Estimates, from a fitted model

Columns: ML-estimated band-gap energy [eV]; ML-estimated formation enthalpy [eV/atom]; ML-estimated bulk modulus [gigapascals]; ML-estimated thermal conductivity λ [W/(m K)]; ML-estimated melting point [kelvin]
KGaS1Te1 = 2.30 -1.01 25.8 1.47 1004
cubic Cs0.02Rb0.98H (Fm-3m) = 4.80 -0.27 10.4 2.46 752
K3Nb3(CrO6)2 = 2.28 -2.67 107 2.46 1818
Ni0.93In0.07O = 3.60 -1.28 190 12.5 1992
Ag0.9Tl0.1GaS2 = 2.55 -0.63 61 0.79 1174
Ca4Ga2Te3Se4 = 1.59 -1.48 37.9 0.93 1328
Ba3PN0.5O0.5 = 1.12 -1.36 38.1 0.66 1369
RbNiI3 = 1.48 -0.86 15.7 0.67 875
BaDyYO4 = 5.04 -3.66 120 1.88 2332
Ba2GeO2S2 = 3.79 -2.32 48.2 1.35 1544
K0.1Cs0.9NH2 = 3.16 -0.32 15.1 1.26 540
BaCuLaS3 = 2.38 -1.97 53 1.07 1554
In4.95Pr0.05SnSb3Te = 0.20 -0.18 45.1 1.55 743
In0.05B0.95As = 1.76 -0.10 135 285 1826
LiClO3 = 8.09 -0.78 27.4 1.71 498
MnYTeO6 = 1.93 -2.29 143 4.24 1763
FeSiHg2TeSe4 = 1.18 -0.35 36.1 0.56 949
KTaSiS5 = 1.98 -1.13 26.4 1.13 1181
KYb3Cl10 = 3.73 -2.48 24.1 0.93 939
P63 Nd3CrFeSe7 = 0.74 -1.56 61 0.97 1529
FeCuO0.05S1.95 = 0.50 -0.51 73 9.7 1203
Cr1.94Fe0.06O3 = 2.81 -2.33 228 12.2 2329
Na2Sn2Hg3Se8 = 1.81 -0.53 23.0 0.54 825
Sn0.99In0.02Ga0.014Al0.006Te = 0.27 -0.30 36.2 1.93 939